Task: estimate the ML-DFT-r2SCAN result for amorphous Al₂O₃-doped TeO₂ (12.4 mol% Al₂O₃) (remark: a learned potential made the glass).
Answer: formation energy -1.77 eV/atom